Surrogate-model predictions

{"compound": "hexagonal GeO2", "system": "Cl on O's site next to interstitial Cr", "method": "ML-estimated HSE06", "binding energy (positive if they attract) (Cl_O(+1) + Cr_i(+2) → Cl_O–Cr_i(+3)) [eV]": -1.34}